Surrogate-model predictions

Pd2Si(11-21)/TaSb2(20-1) junction by ML-estimated r²SCAN+rVV10 => work of separation W_sep 1.82 J/m²
ZrTe(11-20)/ZrMo2O8(20-1) junction by ML-estimated r²SCAN+rVV10 (remark: this method failed a lab check: work of separation) => work of separation W_sep 1.83 J/m²
Mo5Si3(110)/FeP2(010) junction by ML-estimated r²SCAN+rVV10 (remark: this method failed a lab check: work of separation) => work of separation W_sep 3.34 J/m²
BaMg2Bi2(0001)/AgYTe2(101) junction by ML-estimated r²SCAN+rVV10 => work of separation W_sep 0.6 J/m²
Sb(0001) on LiCl(001) (rock salt structure) by ML-estimated r²SCAN+rVV10 (remark: this method failed a lab check: a work of adhesion's change between two substrates) => work of separation W_sep 0.23 J/m²
R-3c Al2O3(0001) on I41/a BaWO4(112) by ML-estimated r²SCAN+rVV10 => work of separation W_sep 1.22 J/m²
ScB2(0001)/Nb6C5(11-1) junction by ML-estimated r²SCAN+rVV10 => work of separation W_sep 4.65 J/m²
Au(100)/Fe3Al(100) junction by ML-estimated r²SCAN+rVV10 => work of separation W_sep 3.92 J/m²
GeSe(001)/GdGaO3(001) junction by ML-estimated r²SCAN+rVV10 => work of separation W_sep 0.62 J/m²
SiC(100) [F-43m]/P(010) junction by ML-estimated r²SCAN+rVV10 => work of separation W_sep 2.47 J/m²
Sc3InN(110)/YbSi2(10-11) junction by ML-estimated r²SCAN+rVV10 => work of separation W_sep 1.86 J/m²
CuAu(001)/NaI(100) junction by ML-estimated r²SCAN+rVV10 (remark: this method failed a lab check: work of separation) => work of separation W_sep 0.66 J/m²
Mg(0001)/CuScO2(10-10) junction by ML-estimated r²SCAN+rVV10 (remark: this method failed a lab check: work of separation) => work of separation W_sep 0.96 J/m²
PdGe(011)/AlInAs2(100) [zincblende (110)] junction by ML-estimated r²SCAN+rVV10 (remark: this method failed a lab check: work of separation) => work of separation W_sep 1.36 J/m²
I-43m Li3NbO4(110) on F-43m CdS(110) by ML-estimated r²SCAN+rVV10 => work of separation W_sep 0.57 J/m²
Y2C(0001)/Sm(0001) junction by ML-estimated r²SCAN+rVV10 => work of separation W_sep 2.01 J/m²